Properties predicted by machine learning for materials that may not exist (not calculations).

formula, symmetry, case, theory, energy of formation [eV]
Li8OsSe8, No. 225, "neutral Va_Os defect, Os-rich conditions", ML-r2SCAN, 1.93
ScVO4 (scandium vanadate), No. 12, "neutral Va_O defect, O-rich conditions", ML-r2SCAN, 4.06
CsPbBi, No. 19, "neutral Va_Bi defect, Bi-rich conditions", ML-r2SCAN, 1.31
Yb2In, No. 59, "neutral Va_In defect, In-rich conditions", ML-r2SCAN, 2.17